These calculated values have been blurred a little, so none is exact

Within approximate HSE06, La on Hf's site next to Zr on Hf's site in monoclinic HfO2 (P21/c) is found to have a fixed-charge binding energy for La_Hf(0) + Zr_Hf(0) → La_Hf–Zr_Hf(0) of 0.33 eV.
Within approximate HSE06, a nearest-neighbor pair of a V_Si vacancy and P at a Si site in 4H-SiC (remark: P_Si–v_Si can rearrange into a lower defect; v_Si can rearrange into a lower defect) is found to have a fixed-charge binding energy (q = 0) of 0.68 eV.
A nearest-neighbor pair of Mg substituting for Al and C replacing a N atom in wurtzite AlN (P63mc) was studied in approximate HSE06, where its binding energy in the neutral charge state equals 1.06 eV.